CsMgNbO4 (space group P4mm) / ML-r²SCAN+SOC / valence spin splitting coefficient α 0.0832 eV Å
BaGeAs2 (space group C2/c) / ML-r²SCAN+SOC / valence spin splitting coefficient α 0.0000 eV Å
C6H16O4SSn (space group P-1) / ML-r²SCAN+SOC / valence spin splitting coefficient α 0.0000 eV Å
Si13H6F5N (space group P-1) / ML-r²SCAN+SOC / valence spin splitting coefficient α 0.0000 eV Å
YScO3 (space group R-3) / ML-r²SCAN+SOC / valence spin splitting coefficient α 0.0000 eV Å
PdCd2Rb2Cl8 (space group C2/m) / ML-r²SCAN+SOC / valence spin splitting coefficient α 0.0000 eV Å
V2Tl4S11 (space group P-1) / ML-r²SCAN+SOC / valence spin splitting coefficient α 0.0000 eV Å
Mg2ZnO2Br2 (space group I4/mmm) / ML-r²SCAN+SOC / valence spin splitting coefficient α 0.0000 eV Å
CaMgSO (space group P1) / ML-r²SCAN+SOC / valence spin splitting coefficient α 0.0867 eV Å
BaP2 (space group P21/c) / ML-r²SCAN+SOC / valence spin splitting coefficient α 0.0000 eV Å
Sr2LaGaSe5 (space group Cmc21) / ML-r²SCAN+SOC / valence spin splitting coefficient α 0.1129 eV Å
K2Rb2OI2 (space group I4/mmm) / ML-r²SCAN+SOC / valence spin splitting coefficient α 0.0000 eV Å
Rb3KCaCl6 (space group R-3c) / ML-r²SCAN+SOC / valence spin splitting coefficient α 0.0000 eV Å
Sr2PbSe3 (space group Immm) / ML-r²SCAN+SOC / valence spin splitting coefficient α 0.0000 eV Å
Sr4N2FCl (space group R-3m) / ML-r²SCAN+SOC / valence spin splitting coefficient α 0.0000 eV Å
AcLaNa2O4 (space group P2/m) / ML-r²SCAN+SOC / valence spin splitting coefficient α 0.0000 eV Å
Ca3Si3Ag6Sn2Se26 (space group P-1) / ML-r²SCAN+SOC / valence spin splitting coefficient α 0.0000 eV Å
AlInSr3O6 (space group R-3c) / ML-r²SCAN+SOC / valence spin splitting coefficient α 0.0000 eV Å
Ca2H2Se (space group I4/mmm) / ML-r²SCAN+SOC / valence spin splitting coefficient α 0.0000 eV Å
Y2RaH8 (space group Immm) / ML-r²SCAN+SOC / valence spin splitting coefficient α 0.0000 eV Å
TlCs3Rb2F6 (space group P2_1/c) / ML-r²SCAN+SOC / valence spin splitting coefficient α 0.0000 eV Å
C2H10Br2N2Pt (space group P4/mnc) / ML-r²SCAN+SOC / valence spin splitting coefficient α 0.0000 eV Å
VBi2CsO6 (space group P-1) / ML-r²SCAN+SOC / valence spin splitting coefficient α 0.0000 eV Å
YCrB2O6 (space group R-3) / ML-r²SCAN+SOC / valence spin splitting coefficient α 0.0000 eV Å